- Mo(110) on CeO2(110) (fluorite structure): ML-r²SCAN+rVV10 with HSE06 band edges Schottky barrier height for electrons 0.57 eV
- Mo(110) on LiF(001) (rock salt structure): ML-r²SCAN+rVV10 with HSE06 band edges Schottky barrier height for electrons 5.89 eV
- Sb(0001)/rock salt-type KCl(110): ML-r²SCAN+rVV10 with HSE06 band edges Schottky barrier height for electrons 3.51 eV
- K(110)/B-type pentoxide-type Nb2O5(100): ML-r²SCAN+rVV10 with HSE06 band edges Schottky barrier height for electrons 0.17 eV
- Ru(0001)/orthorhombic perovskite-type YAlO3(010): ML-r²SCAN+rVV10 with HSE06 band edges Schottky barrier height for electrons 4.05 eV
- Cu3Au(111)/HfO2(110) (polar orthorhombic hafnia type): ML-r²SCAN+rVV10 with HSE06 band edges Schottky barrier height for electrons 2.91 eV
- Ir(001)/orthorhombic perovskite-type LaGaO3(120): ML-r²SCAN+rVV10 with HSE06 band edges Schottky barrier height for electrons 2.82 eV
- Sn(100)/lithium niobate-type LiTaO3(10−10): ML-r²SCAN+rVV10 with HSE06 band edges Schottky barrier height for electrons 1.10 eV
- Pd(111)/Al2O3(100) (β-gallia type): ML-r²SCAN+rVV10 with HSE06 band edges Schottky barrier height for electrons 3.27 eV
- Pd(001) on HfO2(−111) (baddeleyite structure): ML-r²SCAN+rVV10 with HSE06 band edges Schottky barrier height for electrons 2.56 eV
- Ta(110)/BaO-terminated cubic perovskite-type BaTiO3(001): ML-r²SCAN+rVV10 with HSE06 band edges Schottky barrier height for electrons -0.15 eV
- Pd(111) on Ti-ended CaTiO3(010) (orthorhombic perovskite structure): ML-r²SCAN+rVV10 with HSE06 band edges Schottky barrier height for electrons 1.00 eV
- W(110)/rock salt-type KBr(001): ML-r²SCAN+rVV10 with HSE06 band edges Schottky barrier height for electrons 1.99 eV
- Y(0001)/ZrO2(001) (tetragonal zirconia type): ML-r²SCAN+rVV10 with HSE06 band edges Schottky barrier height for electrons 0.85 eV
- Rh(111) on LiYF4(112) (scheelite structure): ML-r²SCAN+rVV10 with HSE06 band edges Schottky barrier height for electrons 4.57 eV
- Sn(100)/Zr-terminated orthorhombic perovskite-type CaZrO3(010): ML-r²SCAN+rVV10 with HSE06 band edges Schottky barrier height for electrons 2.00 eV
- Cu(111)/TiO2(110) (brookite type): ML-r²SCAN+rVV10 with HSE06 band edges Schottky barrier height for electrons 0.41 eV
- Ir(111)/wurtzite-type AlN(10−10): ML-r²SCAN+rVV10 with HSE06 band edges Schottky barrier height for electrons 3.46 eV
- V(110)/In2O3(11−20) (corundum type): ML-r²SCAN+rVV10 with HSE06 band edges Schottky barrier height for electrons -0.72 eV
- Os(0001)/wolframite-type InTaO4(010): ML-r²SCAN+rVV10 with HSE06 band edges Schottky barrier height for electrons 1.75 eV
- NiAl(110)/Ga2O3(0001) (corundum type): ML-r²SCAN+rVV10 with HSE06 band edges Schottky barrier height for electrons 0.93 eV
- Ti(0001)/SrO-terminated cubic perovskite-type SrTiO3(001): ML-r²SCAN+rVV10 with HSE06 band edges Schottky barrier height for electrons 0.01 eV
- Fe(110)/Hf-terminated orthorhombic perovskite-type SrHfO3(101): ML-r²SCAN+rVV10 with HSE06 band edges Schottky barrier height for electrons 2.41 eV
- Pb(111) on SrMoO4(001) (scheelite structure): ML-r²SCAN+rVV10 with HSE06 band edges Schottky barrier height for electrons 0.86 eV